All results below come from a machine-learned surrogate that estimates what the named method would give; none is a calculation or measurement. Some random noise has been added.

The binding energy (energy released when two neutral defects form a neutral pair) that ML-estimated HSE06 assigns to the 1NN complex of substitutional Sn on the Ga site with an empty P lattice site in zinc-blende GaP is 1.6 eV.
In this work, the defect binding energy (pair and separate parts all uncharged, positive means bound) for the Br-on-Se substitution in the first coordination shell of an interstitial Zr atom in bulk 2H-WSe2 at the ML-estimated HSE06 level is 0.2 eV.
ML-estimated HSE06 neutral binding energy (referenced to the two isolated neutral defects, positive if pairing is favoured) for the 1NN complex of one Re atom in place of a host B atom with an interstitial Nb atom in zinc-blende BAs: 0.9 eV.
When an interstitial Hf atom as a nearest neighbour of C occupying one N site in cubic BN is treated with ML-estimated HSE06, the pair stabilization energy (energy saved by combining two neutral defects into a neutral complex) is 3.86 eV.
Density functional theory with ML-estimated HSE06 puts the pairing energy (isolated neutral defects minus neutral pair, positive if bound) for the first-neighbour pair formed by a vacancy left by a missing P atom and Fe occupying one Ga site in GaP (F-43m) at about 0.8 eV.
Note on a complex of one Mo atom in place of a host Zn atom and C substituting for Zn at nearest-neighbour separation in ZnS (F-43m): neutral complex binding energy with ML-estimated HSE06 is 1.5 eV.
Turning to the Ru_Ga substitutional defect and substitutional Zn on the Ga site side by side in zinc-blende GaSb, the ML-estimated HSE06 binding energy (neutral pair relative to its separate neutral parts, positive if bound) amounts to 0.27 eV.
For a complex of the F_Te substitutional defect and Ru at an interstitial site at nearest-neighbour separation in zinc-blende CdTe, the ML-estimated HSE06 binding energy (neutral pair relative to its separate neutral parts, positive if bound) is 1.40 eV.
Within the ML-estimated HSE06 approximation, the neutral-pair binding energy (positive when the pair is more stable than its separate neutral parts) for a complex of the Na_i defect and the Pt_i defect at nearest-neighbour separation in fluorite CeO2 takes the value 1.15 eV.
The value we adopt for the ML-estimated HSE06 pairing energy (isolated neutral defects minus neutral pair, positive if bound) of a complex of the N_O substitutional defect and one N atom in place of a host O atom at nearest-neighbour separation in Sc2O3 is 0.0 eV.
With exchange and correlation described by ML-estimated HSE06, the defect-pair binding energy (all species neutral, positive for attraction) for the Ge-on-In substitution directly beside interstitial Ni in InP is 0.2 eV.
Method: ML-estimated HSE06; property: neutral complex binding energy; structure: an interstitial H atom in the first coordination shell of a single Fe atom replacing Be in wurtzite BeO; value: about 0.9 eV.
The complex binding energy (sum of the two neutral formation energies minus that of the neutral pair) that ML-estimated HSE06 assigns to the first-neighbour pair formed by Mn at an interstitial site and Ca occupying one Sc site in Sc2O3 is about 4.70 eV.
Result for the 1NN complex of an interstitial Nb atom with an interstitial Hf atom in ZnSe, ML-estimated HSE06 level, neutral complex binding energy: about 1.8 eV.
Based on ML-estimated HSE06, the association energy (energy released on pairing, with all species neutral) for the Ni_i defect directly beside an interstitial Cl atom in zircon, ZrSiO4 is estimated at 4.9 eV.
ML-estimated HSE06 puts the defect-pair binding energy for Te at a site normally held by O as a nearest neighbour of the Al-on-Cu substitution in Cu2O (Pn-3m) (remark: all defects neutral) at 0.0 eV.
